{"compound": "NaTaO3–LaAlxSc1−xO3 (x = 0.25) heterointerface (substrate: Ba0.5Ca0.5Sn0.75Ti0.25O3(001))", "method": "an ML model of a dielectric-dependent hybrid+SOC", "remark": "this method failed a lab check", "electron barrier from the first layer into the second [eV]": 2.27}
{"compound": "Y7Sn3C2", "space_group": "I4/mmm", "method": "ML-r²SCAN", "phonon-limited resistivity at 300 K [μΩ cm]": 81}
{"compound": "Cs4Rb2Ti2Te7", "space_group": "P2_1/c", "system": "temperature: 300", "method": "ML-r²SCAN", "mean lattice thermal conductivity with one isotope of each element at 300 K by the Boltzmann equation in r2SCAN [W/(m K)]": 0.240}
{"compound": "Ge–Al0.5Ga0.5As0.8125Sb0.1875 heterointerface (substrate: In0.3125Al0.6875As(110))", "method": "ML-HSE06+SOC", "remark": "this method failed a lab check", "hole barrier from the first layer into the second [eV]": 0.71}
{"compound": "HfRhGe2", "space_group": "Pbam", "method": "ML-r²SCAN", "bulk modulus [GPa]": 163}
{"compound": "Mg3Rh2PdSn3", "space_group": "P-62m", "method": "ML-r²SCAN", "plasma frequency [eV]": 4.26}
{"compound": "Ga2IrO5", "space_group": "P21/c", "system": "neutral O vacancy, O-rich", "method": "ML-r²SCAN", "formation energy [eV]": 3.38}
{"compound": "Hf2Pd in contact with α-Ga2O3(0001)", "method": "ML-r²SCAN with HSE06 band edges", "remark": "this method failed a lab check", "electron barrier [eV]": -0.05}
{"compound": "BeV3PPtRh3(110) surface", "space_group": "Pmn2_1", "method": "ML-r²SCAN", "surface energy [J/m2]": 2.21}
{"compound": "In2Co3As4", "space_group": "C2/m", "system": "(30-1) surface", "method": "ML-r²SCAN", "surface energy [J/m2]": 0.61}
{"compound": "Sr(111) on TaB(111) (CrB structure)", "method": "ML-r²SCAN+rVV10", "remark": "this method failed a lab check", "work of separation [J/m²]": 2.01}
{"compound": "Sr(111)–corundum-type Al2O3(0001) interface", "method": "ML-r²SCAN+rVV10", "remark": "this method failed a lab check", "work of separation [J/m²]": 1.48}
{"compound": "MnIrSe", "space_group": "F-43m", "method": "ML-r²SCAN", "formation energy [eV/atom]": -0.25}
{"compound": "In0.1875Al0.6875Ga0.125As0.5Sb0.5–ZnxCd1−xSe (x = 0.1875) heterointerface (substrate: InP(001))", "method": "ML-HSE06+SOC", "remark": "this method failed a lab check", "hole barrier from the first layer into the second [eV]": 1.01}
{"compound": "CoGa2Al6(20-21) surface", "space_group": "P-62m", "method": "an ML model of the study of adsorption in HSE06 (starting from r²SCAN's structures)", "adsorption energy of S by HSE06 [eV]": -1.92}
{"compound": "RuAl(110) on Ti-ended PbTiO3(100) (tetragonal perovskite structure)", "method": "ML-r²SCAN+rVV10 with HSE06 band edges", "electron barrier [eV]": 0.73}
{"compound": "Ru(0001) on LaAlO3(10−14) (rhombohedral perovskite structure)", "method": "ML-r²SCAN+rVV10 with HSE06 band edges", "electron barrier [eV]": 1.75}
{"compound": "RhPd3Pt4", "space_group": "I4/mmm", "system": "neutral missing palladium atom (v_{Pd}), Pd-rich regime", "method": "ML-r²SCAN", "formation energy [eV]": 1.03}
{"compound": "FeCo4Ni3", "space_group": "P-6m2", "method": "ML-r²SCAN", "predicted band gap [eV]": 0.00}
{"compound": "YBiGaAlO6", "space_group": "P21", "method": "ML-r²SCAN", "static dielectric constant": 32.7}
{"compound": "LaAlO3(121) surface", "space_group": "Pnma", "method": "an ML model of the study of adsorption in HSE06+D4 (starting from r²SCAN's structures)", "adsorption energy of F by HSE06+D4 [eV]": 0.44}
{"compound": "Sc2Ga3Sn3", "space_group": "Cm", "method": "ML-r²SCAN", "remark": "without LO-TO splitting", "highest zone-center phonon frequency [cm-1]": 234}
{"compound": "Fm-3m Au(110) on Pm-3m SrTiO3(110)", "method": "ML-r²SCAN+rVV10 with HSE06 band edges", "remark": "this method failed a lab check", "electron barrier [eV]": 0.62}
{"compound": "(AsO)2(C2O4)(OH)2·2H2O", "space_group": "P-1", "method": "ML-r²SCAN+U+rVV10", "remark": "without LO-TO splitting", "highest zone-center phonon frequency [cm-1]": 3634}